Surrogate-model predictions

Q: What does surrogate r²SCAN give for diffusion of interstitial Fe in rutile TiO2 (q = +4)?
A: The migration barrier is 1.47 eV.

Q: What does ML-estimated HSE give for vacancy-mediated vanadium diffusion on the Si sublattice in 4H-SiC (q = 0)?
A: The migration barrier is 5.47 eV.

Task: estimate the ML-r²SCAN result for diffusion of interstitial Sn in zinc blende ZnS (q = +2).
Answer: migration barrier 1.01 eV

Task: estimate the ML-estimated HSE result for diffusion of interstitial P in rhombohedral YOF (q = +1).
Answer: migration barrier 1.23 eV

Q: What does surrogate r²SCAN give for diffusion of the Br_Co-V_Co complex in fluorite-type CoSi2?
A: The migration barrier is 2.86 eV.

Q: What does ML-estimated HSE give for Ru migration by the interstitial mechanism in CdTe [F-43m] (zinc-blende, charge +4)?
A: The migration barrier is 1.35 eV.

Q: What does ML-r²SCAN give for diffusion of the Fe_Zn-V_Zn complex in wurtzite ZnO (q = -3)?
A: The migration barrier is 0.94 eV.

Task: estimate the surrogate r²SCAN result for diffusion of interstitial Mo in tetragonal SnO (q = +4).
Answer: migration barrier 1.19 eV

Task: estimate the ML-estimated r²SCAN result for diffusion of interstitial Cd in rutile GeO2 (q = +2).
Answer: migration barrier 0.27 eV

Task: estimate the surrogate r²SCAN result for diffusion of interstitial Co in bixbyite Y2O3 (q = 0).
Answer: migration barrier 0.83 eV

Task: estimate the ML-estimated HSE result for diffusion of interstitial Si in ordered crystalline InGaZnO4 (q = +2).
Answer: migration barrier 1.38 eV

Q: What does ML-estimated r²SCAN give for diffusion of interstitial Co in zircon-type HfSiO4 (q = +2)?
A: The migration barrier is 0.57 eV.